C32H32N2O2 in No. 2; ML-DFT-r2SCAN; predicted band gap 2.5 eV
Ca2AgTcO6 in P21/c; ML-DFT-r2SCAN; predicted band gap 0.5 eV
germanium yttrium titanium oxynitride glass (Y/(Ge+Y+Ti) = 0.36, Ti/(Ge+Y+Ti) = 0.2, N/(N+O) = 0.22); ML-DFT-r2SCAN (remark: a learned potential made the glass); energy of formation -2.5 eV atom⁻¹
monolayer MoS2 in contact with ZrC(100); ML-r²SCAN+rVV10 with HSE06 band edges (remark: this method failed a lab check); ΦBn 0.2 eV